{"formula": "a-Se46As29Te16Ge9", "xc": "ML-r2SCAN+D3", "remark": "a learned potential made the glass", "estimated gap without tail states [eV]": 1.50}
{"formula": "hexagonal LaGa2(0001) grown on orthorhombic PbZrO3(001)", "xc": "ML-r2SCAN+rVV10", "remark": "this method failed a lab check", "work of separation [J/m²]": 2.05}
{"formula": "As2S3", "sg": "P21/c, monoclinic", "case": "substitutional Mo impurity at the As site", "xc": "ML-DD-RSH-CAM", "remark": "further charges may be stable", "transition level above valence band (+1/0) [eV]": 1.12}
{"formula": "(110)-oriented Th2GeSe5 surface", "sg": "Pnnm, orthorhombic", "xc": "ML-r2SCAN meta-GGA", "ionization energy [eV]": 5.43}
{"formula": "RhTe–InGaP2(001) interface", "xc": "ML-r2SCAN meta-GGA", "interface energy [J/m²]": 0.38}
{"formula": "Ti3Ga–CdZnTe2(001) interface", "xc": "ML-r2SCAN with HSE06 band edges", "remark": "this method failed a lab check", "electron barrier [eV]": 0.73}
{"formula": "Li2SO4", "sg": "Cmcm, orthorhombic", "case": "300 K", "xc": "ML-r2SCAN meta-GGA", "isotopically pure lattice thermal conductivity [W/(m K)]": 3.5}
{"formula": "RaSrLaBiO6", "sg": "C2, monoclinic", "xc": "ML-r2SCAN meta-GGA", "static dielectric constant": 20.5}
{"formula": "cubic LaMg2(111)/monoclinic Cu2GeSe3(010) interface", "xc": "ML-r2SCAN+rVV10 with HSE06 band edges", "remark": "this method failed a lab check", "electron barrier [eV]": -0.15}
{"formula": "Fe", "sg": "Fm-3m", "case": "dilute Cu solute", "xc": "ML-r2SCAN meta-GGA", "heat of solution from its element [eV]": 0.61}
{"formula": "Be4S3Se", "sg": "P-4m2, tetragonal", "case": "Be self-interstitial", "xc": "ML-r2SCAN with HSE06 band edges", "remark": "further charges may be stable", "transition level above valence band (+1/0) [eV]": 2.91}
{"formula": "(110)-oriented SrTiF6 surface", "sg": "Fm-3m, cubic", "xc": "ML-r2SCAN meta-GGA", "surface energy [J/m²]": 0.37}
{"formula": "cubic NaCl(110) grown on cubic ZnS(110)", "xc": "ML-r2SCAN+rVV10 with HSE06 band edges", "valence offset (film less substrate) [eV]": -2.26}
{"formula": "RbBiO2", "sg": "P422, tetragonal", "xc": "ML-r2SCAN meta-GGA", "static dielectric constant": 10.5}
{"formula": "Ca2YbTaO6", "sg": "P21/c", "case": "(11-2) surface, from the bulk band edges", "xc": "ML-r2SCAN meta-GGA", "ionization energy [eV]": 6.01}
{"formula": "Sr3Ca9N8", "sg": "R-3", "xc": "ML-HSE06 hybrid DFT", "estimated band gap [eV]": 1.67}